Properties predicted by machine learning (not simulated directly):

According to ML-r²SCAN, PtK<sub>2</sub>Se<sub>3</sub> in Fddd, No. 70 has a phonon free energy F<sub>ph</sub>(600 K) of -198 meV per atom. According to ML-r²SCAN, SrRuGa3 in I4mm has a σ<sub>abs</sub>/V for a small spherical nanoparticle in water at λ = 700–1350 nm of 4.42 μm²/μm³. At the ML-r²SCAN level, Hf6V9Co10Au15 in P2/m shows a spontaneous magnetization of 0.004 T. At the ML-r²SCAN level, Rh<sub>2</sub>V<sub>14</sub>YS<sub>6</sub> in Amm2, No. 38 shows a predicted band gap including spin-orbit coupling of 0.00 eV.